Estimated by a model fitted to DFT

Be(0001) coating on W-terminated tungsten carbide-structured WC(0001) / surrogate r2SCAN+rVV10 (remark: this method has passed no lab check, and failed one on pairs that react) / interfacial work of separation 4.6 J m-2
hexagonal Pt2Si3(0001)/rhombohedral Sb2Te3(0001) / surrogate r2SCAN+rVV10 (remark: this method failed a lab check: work of separation) / interfacial work of separation 0.8 J m-2
P63/mmc Re(10-10) on P4/nmm InBi(001) / surrogate r2SCAN+rVV10 / interfacial work of separation 2.3 J m-2
tetragonal NbP(001)/cubic Li2S(111) / surrogate r2SCAN+rVV10 (remark: this method failed a lab check: work of separation) / interfacial work of separation 1.5 J m-2
trigonal PtSe2(0001)/orthorhombic Zr2Se(010) / surrogate r2SCAN+rVV10 / interfacial work of separation 2.2 J m-2
cubic Pt(100)/cubic ScAuSn(100) / surrogate r2SCAN+rVV10 (remark: this method failed a lab check: work of separation) / interfacial work of separation 3.9 J m-2
cubic AuZn(100)/orthorhombic Te2SO7(010) / surrogate r2SCAN+rVV10 (remark: this method failed a lab check: work of separation) / interfacial work of separation 0.5 J m-2
cubic LaSn3(111)/orthorhombic SrZnO2(001) / surrogate r2SCAN+rVV10 (remark: this method failed a lab check: work of separation) / interfacial work of separation 1.6 J m-2